Machine-learning estimates for real and hypothetical materials (not simulated directly).

crystal & symmetry & system & method & lattice thermal conductivity [W/(m K)] \\
\hline
MnSe2O8 & I-4 & at 300 K & ML-r²SCAN+U+rVV10 & 2.1 \\
ErScO3 & R3m & at 300 K & ML-r²SCAN+rVV10 & 11 \\
Ba3Zr2O7 & R3 & at 300 K & ML-r²SCAN+rVV10 & 2.1 \\
Ra2Nb3SbO12 & P2_1/c & at 300 K & ML-r2SCAN meta-GGA & 1.8 \\
sodium orthoborate & P2_1/c & at 300 K & ML-r2SCAN meta-GGA & 1.9 \\
Ba3O2(O2) & Pnnm & at 300 K & ML-r2SCAN meta-GGA & 1.5 \\
Rb3Al2F9 & C2/c & at 300 K & ML-r²SCAN+U & 1.0 \\
SrSc2(As2O7)2 & P-1 & at 300 K & ML-r2SCAN meta-GGA & 1.5 \\
calcium metatantalate & Pbam & at 300 K & ML-r2SCAN meta-GGA & 6 \\
Mn3OF5 & C2/m & at 300 K & ML-r²SCAN+U & 5 \\
TiGeS2O2 & P2_1 & at 300 K & ML-r2SCAN meta-GGA & 5 \\
BaMo(PO4)2 & P-1 & at 300 K & ML-r²SCAN+U & 1.9 \\